Crystal, Method, Remark, Result
"interface of GaAs1−xPx (x = 0.3125) with In0.0625Al0.9375As0.9375P0.0625, (001) orientation, at the in-plane lattice constant of AlP", ML-HSE06+SOC, this method failed a lab check, valence band offset E_v(GaAs0.6875P0.3125) − E_v(In0.0625Al0.9375As0.9375P0.0625) 0.38 eV
"interface of InSb with GaAs1−xSbx (x = 0.625), (001) orientation, at the in-plane lattice constant of InP", ML-HSE06+SOC, this method failed a lab check, valence band offset E_v(InSb) − E_v(GaAs0.375Sb0.625) 0.64 eV